Estimated by a model fitted to DFT

- Si2N2O [Cmc21], interstitial titanium diffusion, orthorhombic, charge 0: estimated HSE06 kinetic barrier to long-range diffusion 0.83 eV
- AlAs [F-43m], Te_i carrying total charge +2, zinc-blende: ML-predicted HSE06 kinetic barrier to long-range diffusion 1.56 eV
- SnO [P4/nmm], interstitial In diffusion, tetragonal, charge +1: surrogate HSE06 diffusion barrier 0.8 eV
- Al2O3 [C2/m], mobile interstitial As with charge +3, θ-phase: ML-r2SCAN migration barrier 1.23 eV
- TiO2 [I41/amd], interstitial Zr atom carrying total charge +2, anatase: ML-predicted r2SCAN diffusion barrier 1.34 eV
- YOF [R-3m], interstitial arsenic diffusion, rhombohedral, charge +1: ML-estimated r2SCAN activation energy for migration 1.44 eV
- 4H-SiC, vacancy-assisted O on C sites (with V_C) in charge state -2: ML-HSE06 rate-limiting migration barrier 3.65 eV
- zinc-blende ZnSe, interstitially diffusing Nb with charge +2: ML-r2SCAN migration barrier 1.35 eV
- α-quartz silicon dioxide, vanadium hopping between interstitial positions, singly positive: ML-DFT (r2SCAN) migration barrier 0.41 eV
- LiTaO3 [R3c], As_O with a neighbouring V_O in the +1 charge state, rhombohedral: surrogate r2SCAN kinetic barrier to long-range diffusion 2.39 eV
- ZnS, interstitial I atoms in the -1 charge state, zinc-blende: ML-predicted HSE06 rate-limiting migration barrier 0.74 eV
- WS2, diffusing Br interstitials in charge state +1, bulk 2H: estimated r2SCAN migration energy 0.71 eV
- zinc-blende GaSb, C_i in the +2 charge state: ML-predicted HSE06 long-range migration barrier 0.84 eV
- Ge [Fd-3m], migration of interstitial P, diamond-cubic, charge -1: ML-estimated r2SCAN energy barrier for diffusion (excluding formation) 0.66 eV
- HfO2 [Pca21], Ru_int in the +3 charge state, polar orthorhombic: surrogate HSE06 migration energy 3.16 eV
- HfZrO4 [Pc], migration of interstitial iron, ordered ferroelectric, charge +4: ML-predicted r2SCAN migration barrier 2.49 eV
- wurtzite ZnO, Mo in interstitial configuration in charge state +3: ML-predicted r2SCAN activation energy for migration 1.24 eV
- Cu2O [Pn-3m], Mn migration by the interstitial mechanism, cuprite, charge +1: ML-estimated r2SCAN long-range migration barrier 0.58 eV
- hafnon, HfSiO4, Ta on interstitial sites carrying total charge +3: ML-predicted r2SCAN migration barrier 0.61 eV
- Si [Fd-3m], In hopping via vacancies, diamond-cubic, on Si's site, paired with a vacancy of Si, charge -2: estimated HSE06 migration enthalpy 2.06 eV
- AlN, Bi_int carrying total charge +3, wurtzite: ML-HSE06 kinetic barrier to long-range diffusion 1.73 eV
- ZrO2, Al_Zr bound to a nearest-neighbour Zr vacancy in the -5 charge state, tetragonal: estimated HSE06 migration barrier 2.89 eV
- YF3 [Pnma], boron migration by the interstitial mechanism, orthorhombic, charge +1: ML-r2SCAN diffusion barrier 0.99 eV
- CdTe [F-43m], -1 state of Br_int, zinc-blende: ML-r2SCAN migration barrier 0.82 eV
- hexagonal La2O3, As_O-V_O pair, q = +3: ML-estimated HSE06 migration barrier 1.63 eV
- MgO [Fm-3m], Cr(i) in charge state 0, rock-salt: ML-predicted r2SCAN migration energy 0.47 eV
- LaAlO3, Co atom at an interstitial site in the 0 charge state, rhombohedral: surrogate HSE06 hopping barrier for long-range diffusion 1.44 eV
- Au [Fm-3m], Ta(Au) diffusing via V(Au), fcc: ML-r2SCAN migration barrier 1.09 eV
- ZnTe, vacancy-assisted Si on Te sites (with V_Te) with charge +2, zinc-blende: surrogate r2SCAN long-range migration barrier 1.32 eV
- BeO [P63mc], vacancy-mediated lanthanum diffusion, wurtzite, on Be's site, paired with a vacancy of Be, charge -1: ML-predicted r2SCAN energy barrier for diffusion (excluding formation) 2.69 eV
- TiSi2 [Fddd], F interstitial, C54: ML-r2SCAN hopping barrier for long-range diffusion 0.9 eV
- Y2O3 [Ia-3], diffusing Ar interstitials, q = 0, bixbyite: ML-estimated r2SCAN hopping barrier for long-range diffusion 1.26 eV